{"formula": "melt-quenched amorphous Al0.37Sc0.22Si0.22Mg0.19O1.515", "xc": "ML-HSE06", "remark": "a learned potential made the glass", "predicted gap with tail states [eV]": 5.42}
{"formula": "melt-quenched amorphous Si0.52Mg0.37Nb0.11OxNy (N/(N+O) = 0.39)", "xc": "ML-HSE06", "remark": "a learned potential made the glass", "predicted gap with tail states [eV]": 3.45}
{"formula": "melt-quenched amorphous Bi4S21Sb30Se45", "xc": "ML-HSE06", "remark": "a learned potential made the glass", "predicted bandgap without tail states [eV]": 1.63}
{"formula": "melt-quenched amorphous Si0.72Ti0.28O2", "xc": "ML-HSE06", "remark": "a learned potential made the glass", "predicted gap with tail states [eV]": 4.89}
{"formula": "amorphous Si51.5Al40.5Y8 oxynitride with 35% N", "xc": "ML-HSE06", "remark": "a learned potential made the glass", "predicted gap with tail states [eV]": 4.43}
{"formula": "amorphous Si71Sc29 oxynitride with 9% N", "xc": "ML-r²SCAN", "remark": "a learned potential made the glass", "predicted gap with tail states [eV]": 3.67}
{"formula": "amorphous Si75Ta19Ti6 oxynitride with 39% N", "xc": "ML-HSE06", "remark": "a learned potential made the glass", "predicted gap with tail states [eV]": 3.14}
{"formula": "melt-quenched amorphous Y0.44Si0.41Ca0.15O1.63", "xc": "ML-HSE06", "remark": "a learned potential made the glass", "predicted gap with tail states [eV]": 5.53}
{"formula": "melt-quenched amorphous As32Sb4Te64", "xc": "ML-r2SCAN+D3", "remark": "a learned potential made the glass", "predicted bandgap without tail states [eV]": 0.94}
{"formula": "amorphous Ge49Si19Sb5S13Te14", "xc": "ML-HSE06", "remark": "a learned potential made the glass", "predicted bandgap without tail states [eV]": 1.52}
{"formula": "amorphous Al52Ti35Si13 oxide", "xc": "ML-r²SCAN", "remark": "a learned potential made the glass", "predicted gap with tail states [eV]": 3.07}
{"formula": "amorphous Ge15Ga14S71", "xc": "ML-r2SCAN+D3", "remark": "a learned potential made the glass", "predicted bandgap without tail states [eV]": 2.00}
{"formula": "melt-quenched amorphous Ge0.63Sc0.37OxNy (N/(N+O) = 0.4)", "xc": "ML-r²SCAN", "remark": "a learned potential made the glass", "predicted gap with tail states [eV]": 2.85}
{"formula": "melt-quenched amorphous Si0.54Y0.46O1.77", "xc": "ML-r²SCAN", "remark": "a learned potential made the glass", "predicted gap with tail states [eV]": 4.67}
{"formula": "amorphous Zn34Mg33Si26Ti7 oxynitride with 40% N", "xc": "ML-r²SCAN", "remark": "a learned potential made the glass", "predicted gap with tail states [eV]": 2.41}
{"formula": "melt-quenched amorphous Si0.92W0.08OxNy (N/(N+O) = 0.3)", "xc": "ML-HSE06", "remark": "a learned potential made the glass", "predicted gap with tail states [eV]": 3.49}
{"formula": "melt-quenched amorphous Al0.37La0.24Si0.21Y0.18O1.605", "xc": "ML-r²SCAN", "remark": "a learned potential made the glass", "predicted gap with tail states [eV]": 4.37}
{"formula": "amorphous Sb85Al15 oxynitride with 17% N", "xc": "ML-HSE06", "remark": "a learned potential made the glass", "predicted gap with tail states [eV]": 2.95}
{"formula": "melt-quenched amorphous Ge19Sb20Se42Te19", "xc": "ML-r2SCAN+D3", "remark": "a learned potential made the glass", "predicted bandgap without tail states [eV]": 1.38}
{"formula": "amorphous As57Sr43 oxynitride with 27% N", "xc": "ML-r²SCAN", "remark": "a learned potential made the glass", "predicted gap with tail states [eV]": 2.71}
{"formula": "amorphous As32Si9Se32Te27", "xc": "ML-HSE06", "remark": "a learned potential made the glass", "predicted bandgap without tail states [eV]": 1.86}
{"formula": "melt-quenched amorphous Ge15S19Sb14Si13Te39", "xc": "ML-HSE06", "remark": "a learned potential made the glass", "predicted bandgap without tail states [eV]": 1.71}
{"formula": "melt-quenched amorphous Ge20S54Si26", "xc": "ML-HSE06", "remark": "a learned potential made the glass", "predicted bandgap without tail states [eV]": 2.64}
{"formula": "melt-quenched amorphous Ga44Se41Si15", "xc": "ML-HSE06", "remark": "a learned potential made the glass", "predicted bandgap without tail states [eV]": 2.24}
{"formula": "melt-quenched amorphous Si0.95Sc0.05OxNy (N/(N+O) = 0.27)", "xc": "ML-r²SCAN", "remark": "a learned potential made the glass", "predicted gap with tail states [eV]": 3.39}
{"formula": "melt-quenched amorphous Ge13Sb8Se79", "xc": "ML-HSE06", "remark": "a learned potential made the glass", "predicted bandgap without tail states [eV]": 2.10}
{"formula": "melt-quenched amorphous Ga8S16Sb14Se62", "xc": "ML-HSE06", "remark": "a learned potential made the glass", "predicted bandgap without tail states [eV]": 1.65}
{"formula": "amorphous Ge49Te21S30", "xc": "ML-HSE06", "remark": "a learned potential made the glass", "predicted bandgap without tail states [eV]": 1.62}
{"formula": "amorphous Y83Al12Ta5 oxynitride with 10% N", "xc": "ML-HSE06", "remark": "a learned potential made the glass", "predicted gap with tail states [eV]": 4.09}
{"formula": "melt-quenched amorphous Si0.53Al0.47OxNy (N/(N+O) = 0.39)", "xc": "ML-r²SCAN", "remark": "a learned potential made the glass", "predicted gap with tail states [eV]": 3.45}
{"formula": "melt-quenched amorphous Si0.69La0.27Ti0.04O1.865", "xc": "ML-HSE06", "remark": "a learned potential made the glass", "predicted gap with tail states [eV]": 5.34}
{"formula": "melt-quenched amorphous Ta0.55Al0.3Ge0.15O2.125", "xc": "ML-r²SCAN", "remark": "a learned potential made the glass", "predicted gap with tail states [eV]": 3.73}